Formula & Method & Remark & Electron barrier from the first layer into the second [eV] \\
\hline
In0.1875Al0.8125As0.375Sb0.625/InAlAs (43.75% In) interface, (001) orientation, at the in-plane lattice constant of InAs & ML-HSE06 + spin-orbit coupling & this method failed a lab check & -0.59 \\